Formula & Space group & Functional & Remark & Result \\
\hline
Ti2VAg3 & P4/nmm & ML-r²SCAN, quasi-harmonic to first order & - & direction-averaged linear expansion coefficient α$_L$(300 K) computed with the r2SCAN functional 13.2 ppm/K \\
β-In$_{0.5}$Ga$_{1.5}$O$_3$/β-Al$_{0.25}$Ga$_{1.75}$O$_3$ heterojunction on a (001) β-Al$_{1.25}$In$_{0.5}$Ga$_{0.25}$O$_3$ substrate & - & an ML model of a dielectric-dependent hybrid + spin-orbit coupling & this method failed a lab check & valence band offset E$_v$(β-In$_{0.5}$Ga$_{1.5}$O$_3$) − E$_v$(β-Al$_{0.25}$Ga$_{1.75}$O$_3$) 0.07 eV \\
amorphous SiS (atomic ratio Si:S = 79:21) & - & ML-HSE06 & a learned potential made the glass & estimated E$_{gap}$ (excl. tail states) 2.13 eV \\
amorphous Lu0.6La0.4O1.5 on Ge & - & ML-r²SCAN with hybrid band edges & a learned potential made the glass; this method failed a lab check & ΔE$_c$ (Lu$_{0.6}$La$_{0.4}$O$_{1.5}$ relative to Ge) 2.81 eV \\